Cu$_{6}$Zn$_{5}$Ge (copper zinc germanide) (C2, monoclinic)
functional: ML-DFT (r2SCAN)
bare intraband plasma frequency ħω_p: 6.67 eV